Values estimated by a neural network for materials that may not exist (not simulated directly)

We ran ML-r2SCAN+rVV10 on amorphous Sb57Ge4Te39 (remark: a learned potential made the glass) and found that its mean coordination is 2.8.
We ran ML-r2SCAN+rVV10 on LiAlSe2 (lithium aluminum selenide) (space group Cmcm, No. 63) and found that its vl is 3.88 km/s.
We ran ML-r²SCAN on Ba2GdThGe2SbO12 (space group Fmm2, No. 42) and found that its atomization energy per atom with SOC is 5.80 eV per atom.
We ran ML-r2SCAN+rVV10 with HSE06 band edges on C2/m Al2O3(100) on Cmce Bi2TeO6(010) and found that its Ec(film) - Ec(substrate) is 3.55 eV.
When Fr12Ga2Ni6O15 (space group C2/c, No. 15) is calculated with ML-r2SCAN+U+rVV10, the Poisson ratio (ν) is 0.350.
When ordered Zr0.5Ti0.5N (space group R-3m, No. 166) is calculated with ML-r²SCAN, the F_vib(1000 K) is -202 meV atom⁻¹.
When NbCrB3 (space group Cmcm, No. 63) is calculated with ML-r²SCAN, the ρλ product along the best axis is 15.6 ×10⁻¹⁶ Ω m².
When Yb2Co12As7 (space group P-6, No. 174) is calculated with ML-r²SCAN, the ρλ is 36.3 ×10⁻¹⁶ Ω m².
When SrPdO3 (space group P-1) is calculated with ML-HSE06, the electronic polarizability volume is 9.7 Å³ per formula unit.
When ordered BaSe0.75S0.25 (space group R-3m, No. 166) is calculated with ML-r2SCAN+rVV10, the volume per atom is 35.0 Å^3/atom.
When In6Te3O2 (space group R-3m) is calculated with ML-r2SCAN+rVV10, the atomization energy per atom with SOC is 3.11 eV per atom.
When La4Ge7S18 (space group P2_1, No. 4) is calculated with ML-r²SCAN, the sound velocity vT (shear mode) is 2.28 km/s.
We ran ML-r²SCAN on BaCaCu2Ag2 (space group P-3m1, No. 164) (remark: probably metallic, and in good metals electrons carry most of the heat) and found that its minimum lattice contribution to the thermal conductivity is 0.458 W/m·K.
When a Ca monovacancy (VCa) in CaLaAuSeS2 (space group Cmcm, No. 63) (in the growth regime where the defect forms most readily) is calculated with ML-r2SCAN+rVV10 with HSE06 band edges (remark: further charges may be stable), the charge-state +2 formation energy (EF at the VB maximum) is 1.79 eV.
We ran ML-r²SCAN on Ca10Co4Sn2Ir3Ru (space group P2_1/m, No. 11) and found that its E-modulus is 63 GPa.
When Hf6NbAl5 (space group Cmmm, No. 65) is calculated with ML-r²SCAN, the ε2 at 3 eV excluding the intraband (Drude) term is 17.3.
When Mg3In2Si5Hg2P12 (space group I-42m, No. 121) is calculated with ML-r2SCAN+rVV10 and r2SCAN, the binding energy of the electron polaron is 14 meV.
We ran ML-r2SCAN+U on CrCo2(PO4)2 (space group P-1) (at 300 K) and found that its lattice thermal diffusivity αL is 2.35 mm²/s.
When Ca6MgInAs6Pd10 (space group P-3m1, No. 164) is calculated with ML-r²SCAN, the ΔHf (incl. SOC) is -0.88 eV per atom.
When CaRh4P3 (space group P4/mmm) is calculated with ML-r²SCAN, the plasma frequency along the direction where it is highest is 3.78 eV.
When K2Ca6Mg2Cr2O15 (space group P-1, No. 2) is calculated with ML-r2SCAN shifted to the HSE06 gap, the refractive index in the long-wavelength limit is 2.08.
When YLaFe2O6 (space group R3, No. 146) is calculated with ML-r2SCAN+U, the predicted Eg^dir is 2.78 eV.
When As28Ga60Ge12 glass is calculated with ML-r2SCAN+rVV10 (remark: a learned potential made the glass), the mean coordination is 4.8.
We ran ML-r²SCAN on Cu4SiAlRu2 (space group P-6m2, No. 187) and found that its ε2 at 3 eV excluding the intraband (Drude) term is 11.6.